Compound; Space group; System; Method; Remark; Result
Ni2InTa; P4/mmm; -; ML-r2SCAN; -; bulk over shear modulus 2.76
Sr2NiCuZn6; R-3m; -; ML-r2SCAN; -; interband ε2 (0.75 eV) 55
ZnMnCa2F8; C2/m; 300 K; ML-r2SCAN+U; -; median free path (heat carriers) 8.1 nm
BaSrCaNiO6; F-43m; -; ML-r2SCAN+U; -; reflectance (633 nm) 15.3 %
AgPSe3; C2/m; -; ML-HSE06; -; refractive index 2.85
NbMoCo; Fddd; -; ML-r2SCAN; -; rms Fermi velocity 1.95 ×10⁵ m/s
Ni3B on top of InAs (110); -; -; ML-r2SCAN with HSE06 band edges; this method failed a lab check; hole barrier 0.68 eV
LiSrNiF6; P312; -; ML-r2SCAN; -; hole mass (in the ab plane) 15.1 m_e
Cs6K2Ag2PdF18; Pbca; -; ML-r2SCAN; -; net moment 0.001 μB/atom
Cs2TlHCl6; I4/mmm; -; ML-HSE06; -; estimated least direct gap 2.58 eV
Mg3OS2; Immm; 300 K; ML-r2SCAN; -; lattice thermal diffusivity 3.23 mm²/s
Mg5InGa6; Immm; -; ML-r2SCAN; -; reflectance (650 nm) 79.3 %